* Zr3Ga2 on GaN(0001): ML-DFT-r2SCAN interfacial energy per unit area (γ_int) -0.2 J/m2
* La5Si3 on AlN(10-10): ML-DFT-r2SCAN interfacial energy per unit area (γ_int) 1.4 J/m2
* Au₃In on an InGaP₂ (110) substrate: ML-DFT-r2SCAN interfacial energy per unit area (γ_int) 0.4 J/m2
* K on a CdSe (0001) substrate: ML-DFT-r2SCAN interfacial energy per unit area (γ_int) -2.1 J/m2
* AuGa₂ on a H-terminated diamond (111) substrate: ML-DFT-r2SCAN interfacial energy per unit area (γ_int) -0.3 J/m2
* NbRh₃ on a Si (111) substrate, with Te segregation: ML-DFT-r2SCAN interfacial energy per unit area (γ_int) -0.5 J/m2
* Pt on a Ga₂AsP (110) substrate: ML-DFT-r2SCAN interfacial energy per unit area (γ_int) -1.1 J/m2
* ErAu₂ on a Si (001) substrate: ML-DFT-r2SCAN interfacial energy per unit area (γ_int) 0.7 J/m2
* ScH₂ on a H-terminated diamond (001) substrate: ML-DFT-r2SCAN interfacial energy per unit area (γ_int) 1.5 J/m2
* Hf on a 3C-SiC (001) substrate: ML-DFT-r2SCAN interfacial energy per unit area (γ_int) 0.7 J/m2
* NiSi₂ on a 3C-SiC (001) substrate: ML-DFT-r2SCAN interfacial energy per unit area (γ_int) 1.6 J/m2
* NiB on a Ga₂AsSb (110) substrate: ML-DFT-r2SCAN interfacial energy per unit area (γ_int) 0.7 J/m2
* TaPt₃ on a SiGe (001) substrate: ML-DFT-r2SCAN interfacial energy per unit area (γ_int) 0.4 J/m2
* Ta on a ZnO (10-10) substrate: ML-DFT-r2SCAN interfacial energy per unit area (γ_int) -0.9 J/m2
* PtGe on ZnSe(110): ML-DFT-r2SCAN interfacial energy per unit area (γ_int) 1.1 J/m2
* CaAu5 on AlSb(001): ML-DFT-r2SCAN interfacial energy per unit area (γ_int) 0.0 J/m2